Approximate values from a learned model (not calculations).

compound  symmetry  system  theory  remark  result
Li2MgSiSe4  P2/c  -  ML-r2SCAN  -  hole effective mass 1.0 m_e
BiSb  F-43m  neutral Bi vacancy, Bi-rich  ML-r2SCAN+rVV10  -  E$_{form}$ 1.3 eV
O$_5$P$_3$  R$\bar{3}$m, no. 166  -  ML-r2SCAN+rVV10  -  heat of formation -1.8 eV/atom
non-crystalline Al$_{0.47}$Ag$_{0.09}$P$_{0.44}$  -  -  ML-r2SCAN with HSE06's shift  a learned potential made the glass; this method failed a lab check  estimated optical gap E$_{opt}$ from Tauc extrapolation 2.0 eV